intermetallic BaNi2Sn (No. 59)
functional: ML-DFT-r2SCAN
intrinsic resistivity at 300 K: 23 μΩ cm

vanadium boride (VB2) (No. 191)
functional: ML-DFT-PBEsol
intrinsic resistivity at 300 K: 7 μΩ cm